Values estimated by a neural network for real and hypothetical materials

Calculations on orthorhombic NiWS<sub>3</sub>F<sub>2</sub> (Cmcm) with ML-r2SCAN+U yield a log moment slope with log volume of 0.23.
Calculations on monoclinic Y<sub>2</sub>CuIn<sub>3</sub> (Cm) with ML-DFT-r2SCAN yield a log moment slope with log volume of -0.11.
Calculations on orthorhombic MnFeSn (Cmcm) with ML-DFT-r2SCAN yield a log moment slope with log volume of 0.70.
With ML-r2SCAN+U, we obtain for triclinic BaCo<sub>4</sub>TaO<sub>7</sub> (P1) a log moment slope with log volume of 0.16.
Calculations on YFeCoCu5Si4 (P4/mmm) with ML-DFT-r2SCAN yield a log moment slope with log volume of 1.15.
With ML-DFT-r2SCAN, we obtain for ScCo2NiC (P4/mmm) a log moment slope with log volume of 1.58.
Calculations on triclinic LaGdCuTiO<sub>6</sub> (P-1) with ML-r2SCAN+U yield a log moment slope with log volume of 0.08.
Calculations on V2FeCu3 (Cmmm) with ML-DFT-r2SCAN yield a log moment slope with log volume of 1.54.
Calculations on monoclinic Ba<sub>2</sub>Mn(OH)<sub>6</sub> (P2<sub>1</sub>/c) with ML-r2SCAN+U yield a log moment slope with log volume of 0.02.
With ML-r2SCAN+U, we obtain for triclinic Cu<sub>2</sub>ScMoO<sub>4</sub> (P1) a log moment slope with log volume of 0.32.
With ML-DFT-r2SCAN, we obtain for monoclinic La<sub>8</sub>RhNi<sub>2</sub> (C2/m) a log moment slope with log volume of 2.63.
Calculations on orthorhombic Zr<sub>6</sub>TaIr<sub>5</sub> (Cmmm) with ML-DFT-r2SCAN yield a log moment slope with log volume of 6.31.
With ML-r2SCAN+U, we obtain for orthorhombic SrMnAs<sub>2</sub>O<sub>7</sub> (Cmcm) a log moment slope with log volume of 0.04.
Calculations on monoclinic ZnIRuO<sub>6</sub> (C2) with ML-DFT-r2SCAN yield a log moment slope with log volume of 0.24.
Calculations on orthorhombic Sr<sub>2</sub>EuMg<sub>2</sub>GaO<sub>7</sub> (Ima2) with ML-DFT-r2SCAN yield a log moment slope with log volume of 0.09.
With ML-DFT-r2SCAN, we obtain for orthorhombic CuMnGeS<sub>4</sub> (Imma) a log moment slope with log volume of 0.74.
Calculations on tetragonal Ni<sub>5</sub>CuAl<sub>2</sub> (I4/mmm) with ML-DFT-r2SCAN yield a log moment slope with log volume of 1.60.
With ML-DFT-r2SCAN, we obtain for orthorhombic Ti<sub>5</sub>NiCo<sub>6</sub> (Cmmm) a log moment slope with log volume of 1.96.
Calculations on La2Mn2IrOs3N2 (Imma) with ML-DFT-r2SCAN yield a log moment slope with log volume of 1.04.
With ML-DFT-r2SCAN, we obtain for CoNiAs4 (P21/c) a log moment slope with log volume of 4.37.
With ML-r2SCAN+U, we obtain for triclinic Y<sub>4</sub>BaCr<sub>3</sub>O<sub>12</sub> (P-1) a log moment slope with log volume of 0.31.
Calculations on Ni3Co8Al5 (R-3m) with ML-DFT-r2SCAN yield a log moment slope with log volume of 1.46.
With ML-DFT-r2SCAN, we obtain for monoclinic Sr<sub>8</sub>NiCr<sub>2</sub>N<sub>8</sub> (C2/m) a log moment slope with log volume of 0.65.